CuCaF5 (C2/c)
functional: ML-r2SCAN+U
conduction-band effective mass: 5.0 m_0

Ca2WS5 (Cmcm)
functional: ML-r2SCAN meta-GGA
conduction-band effective mass: 1.17 m_0

WMoO3 (R3c, #161)
functional: ML-r2SCAN meta-GGA
conduction-band effective mass: 1.88 m_0

ordered Cd0.75Hg0.25Te0.25S0.75 (Cmcm, #63)
functional: ML-r2SCAN+rVV10
conduction-band effective mass: 0.120 m_0